# Estimates from a network trained on simulations for known or invented materials (not simulated directly)

ML-r2SCAN+rVV10 with HSE06 band edges predicts that P-3m1 BaMg2Bi2(10-11) on P43212 ZnP2(001) has a ΔE_v (BaMg2Bi2 relative to ZnP2) of 1.23 eV. ML-r2SCAN+rVV10 predicts that cubic LaBa7O8(100) [Fm-3m] has a γ_surf of 0.49 J m-2. ML-r2SCAN predicts that amorphous SiO2/HfO2 with an oxide layer of 75% Pm and 25% Tl (remark: a learned potential made the glass; this method failed a lab check; the HfO2 is largely crystalline) has a ΔV_T of -0.710 V. ML-r2SCAN predicts that monoclinic Sn3TiCa4Si4O20 [Cm] has a static dielectric constant of 14.5. ML-r2SCAN+rVV10 predicts that the quartz-structured SiO2(0001)/Ag(001) interface (remark: this method failed a lab check) has a W_sep of 0.31 J m-2. ML-r2SCAN predicts that tetragonal CuRhTi4 [P4/mmm] has a K_0 of 153 GPa. ML-HSE06+SOC gives an Al0.8125Ga0.1875P/CdS0.875Te0.125 heterostructure on InAs(001) (remark: this method failed a lab check) a ΔE_v (Al0.8125Ga0.1875P relative to CdS0.875Te0.125) of 0.56 eV. ML-HSE06 gives HAs3O8 [P1] an estimated band-gap energy of 4.39 eV.